strontium bismuth niobate (SrBi2Nb2O9) in Cmc2_1, H in an interstitial position (H_i), in the growth limit that most favours this defect by ML-r²SCAN with HSE06 band edges (remark: further charges may be stable) → formation energy with Fermi level at valence band top (charge +1) -2.01 eV
GeAsSe in Pnna, substitutional Sb on the Se site (Sb_Se), in the growth limit that most favours this defect by ML-r²SCAN+rVV10 with HSE06 band edges (remark: further charges may be stable) → formation energy with Fermi level at valence band top (charge +1) 0.45 eV
InGa3P4 in P-43m, Si on Ga's site, in the growth that favours it most by ML-r²SCAN with HSE06 band edges (remark: further charges may be stable) → formation energy with Fermi level at valence band top (charge +1) -0.80 eV
Li12TaNb3O16 in C2/c, interstitial O, in the growth that favours it most by ML-r²SCAN with HSE06 band edges (remark: further charges may be stable) → formation energy with Fermi level at valence band top (charge +1) 1.08 eV
Cd4Ag8GeSi3S16 in I-4m2, Cd antisite on the Ag site (Cd_Ag), in the growth limit that most favours this defect by ML-r²SCAN+rVV10 with HSE06 band edges (remark: further charges may be stable) → formation energy with Fermi level at valence band top (charge +1) -0.62 eV
In4HgP4S in R3m, H in an interstitial position (H_i), in the growth limit that most favours this defect by ML-r²SCAN+rVV10 with HSE06 band edges (remark: further charges may be stable) → formation energy with Fermi level at valence band top (charge +1) 0.50 eV
Sr2P6O17 in P2_1, substitutional Y on the Sr site (Y_Sr), in the growth limit that most favours this defect by ML-r²SCAN with HSE06 band edges (remark: further charges may be stable) → formation energy with Fermi level at valence band top (charge +1) -2.62 eV
gallia (Ga2O3) in Pccn, substitutional Fe on the Ga site (Fe_Ga), in the growth limit that most favours this defect by ML-r²SCAN with HSE06 band edges (remark: further charges may be stable) → formation energy with Fermi level at valence band top (charge +1) -1.12 eV
Sn2P2Se6 in P21/c, F on Se's site, in the growth that favours it most by ML-r²SCAN+rVV10 with HSE06 band edges (remark: further charges may be stable) → formation energy with Fermi level at valence band top (charge +1) 0.10 eV
ordered ZnTe0.125Se0.875 in F-43m, H in an interstitial position (H_i), in the growth limit that most favours this defect by ML-r²SCAN with HSE06 band edges (remark: further charges may be stable) → formation energy with Fermi level at valence band top (charge +1) 0.98 eV
AgGaS2 in Pna21, Fe on Ga's site, in the growth that favours it most by ML-r²SCAN with HSE06 band edges (remark: further charges may be stable) → formation energy with Fermi level at valence band top (charge +1) 0.17 eV
SrSn(BO3)2 in R-3, C on O's site, in the growth that favours it most by ML-r²SCAN with HSE06 band edges (remark: further charges may be stable) → formation energy with Fermi level at valence band top (charge +1) 2.04 eV
CuInMo3O8 in P63mc, N on O's site, in the growth that favours it most by ML-r²SCAN with HSE06 band edges (remark: further charges may be stable) → formation energy with Fermi level at valence band top (charge +1) 1.23 eV
ScBa2GeN in P2_1/m, substitutional Au on the Sc site (Au_Sc), in the growth limit that most favours this defect by ML-r²SCAN with HSE06 band edges (remark: further charges may be stable) → formation energy with Fermi level at valence band top (charge +1) 1.85 eV
Mg3(BO3)2 in Pnnm, Pt on B's site, in the growth that favours it most by ML-r²SCAN with HSE06 band edges (remark: further charges may be stable) → formation energy with Fermi level at valence band top (charge +1) -0.26 eV
La2C3N6 in R-3c, H in an interstitial position (H_i), in the growth limit that most favours this defect by ML-r²SCAN with HSE06 band edges (remark: further charges may be stable) → formation energy with Fermi level at valence band top (charge +1) -1.13 eV
Ga4HgTeSe3N4 in R3m, C on N's site, in the growth that favours it most by ML-r²SCAN with HSE06 band edges (remark: further charges may be stable) → formation energy with Fermi level at valence band top (charge +1) 2.84 eV
trilithium heptaphosphide (Li3P7) in P2_12_12_1, substitutional O on the P site (O_P), in the growth limit that most favours this defect by ML-r²SCAN with HSE06 band edges (remark: further charges may be stable) → formation energy with Fermi level at valence band top (charge +1) 1.44 eV
Te2SO7 in Pmn2_1, substitutional Br on the Te site (Br_Te), in the growth limit that most favours this defect by ML-r²SCAN+rVV10 with HSE06 band edges (remark: further charges may be stable) → formation energy with Fermi level at valence band top (charge +1) 0.28 eV
Cs4Rb2Li3As3 in Cmcm, interstitial Cu, in the growth that favours it most by ML-r²SCAN with HSE06 band edges (remark: further charges may be stable) → formation energy with Fermi level at valence band top (charge +1) 0.35 eV
Ag2Al2Se3Te in C2, Se vacancy, in the growth that favours it most by ML-r²SCAN with HSE06 band edges (remark: further charges may be stable) → formation energy with Fermi level at valence band top (charge +1) 1.88 eV
ScAgSe2 in I-42d, substitutional N on the Se site (N_Se), in the growth limit that most favours this defect by ML-r²SCAN with HSE06 band edges (remark: further charges may be stable) → formation energy with Fermi level at valence band top (charge +1) 3.24 eV
CuAsS2 in Pnma, interstitial Cu, in the growth that favours it most by ML-r²SCAN+rVV10 with HSE06 band edges (remark: further charges may be stable) → formation energy with Fermi level at valence band top (charge +1) 0.42 eV
platinum(IV) sulfide (PtS2) in R-3m, substitutional Cl on the S site (Cl_S), in the growth limit that most favours this defect by ML-r²SCAN+rVV10 with HSE06 band edges (remark: further charges may be stable) → formation energy with Fermi level at valence band top (charge +1) 0.20 eV